Neural-network predictions for real and hypothetical materials (not simulated directly).

With ML-DFT-r2SCAN, we obtain for the Co2RuSi(1 0 0) surface in F-43m, No. 216 a surface energy of 2.4 J/m2. Calculations on the (101) surface of SrH2 in Pnma with ML-DFT-r2SCAN yield a surface energy of 0.6 J/m2. With ML-r2SCAN+rVV10, we obtain for the (100) surface of Al5H6O6U in P21/c a surface energy of 0.6 J/m2. With ML-r2SCAN+U+rVV10, we obtain for the Am3CuO6(1 -1 0) surface in P1, No. 1 a surface energy of 1.1 J/m2. With ML-DFT-r2SCAN, we obtain for the Co2GaMn(3 3 1) surface in Fm-3m, No. 225 a surface energy of 2.3 J/m2. Calculations on the Ba6Ga4O15Y2(1 1 0) surface in Cc, No. 9 with ML-DFT-r2SCAN yield a surface energy of 1.1 J/m2. Calculations on the (1 0 1) face of palladium diantimonide (PdSb2) in Pnnm, No. 58 with ML-DFT-r2SCAN yield a surface energy of 0.6 J/m2. With ML-r2SCAN+rVV10, we obtain for the BrFrNa8(1 1 0) surface in I4/mmm, No. 139 a surface energy of 0.2 J/m2.